In place of calculations or measurements, all entries below give a machine-learned model's estimate of what the named method would yield. Some random noise has been added.

The ML-r2SCAN+rVV10 prediction for the interfacial work of separation of W(110) deposited over 7.9 atoms of Al per square nanometre on Y2SiO5(-111) (X2 oxyorthosilicate structure) (remark: this method failed a lab check: a work of adhesion's change between two substrates) is 1.93 J/m².
The predicted cluster binding energy (isolated neutral vacancy and dopants minus the neutral cluster) for a vacancy whose nearest neighbours include two Ga in germanium, using ML-HSE06, is 1.00 eV.
For a system consisting of the nearest-neighbour pair of the Cl_i defect and Mn at an interstitial site in tetragonal SrTiO3, the ML-HSE06 neutral complex binding energy is 3.12 eV.
Note that the ML-r2SCAN work of separation for the Mg(0001)/TiB(210) (FeB structure) boundary decorated with 3.8e14 atoms/cm² of O (remark: not checked against measurements) is about 1.4 J/m².
For a system consisting of an overlayer of Al3Sc(111) on rutile-type IrO2(110) with a sheet density of 1.3e15 P atoms per cm² at the buried interface (remark: this method has passed no lab check, and failed one on pairs that react), the ML-r2SCAN+rVV10 relaxed work of adhesion is 1.9 J/m².
In the ML-r2SCAN description of the W(110)/B-ended CuAl2-type W2B(001) interface after the addition of a sheet density of 3.2e14 O atoms per cm² (remark: not checked against measurements), the relaxed separation work (lower of the values for leaving the impurity on the film or on the substrate) is 3.21 J/m2.
The defect-pair binding energy (all species neutral, positive for attraction) for interstitial Zn and an interstitial Nb atom side by side in Ge (Fd-3m), according to ML-HSE06, is about 1.26 eV.
[ML-HSE06] The defect-pair binding energy for a pair of adjacent defects in germanium comprising an extra Ru atom between lattice sites and substitutional Ru on the Ge site (remark: all defects neutral) is 1.3 eV.
Entry for an overlayer of Mg(0001) on HfO2(-111) (baddeleyite structure) with H at a coverage of 0.80 ML at the buried interface (remark: this method failed a lab check: a work of adhesion's change between two substrates): ML-r2SCAN+rVV10 relaxed work of separation (impurity left on the energetically preferred surface) = 1.3 J/m2.
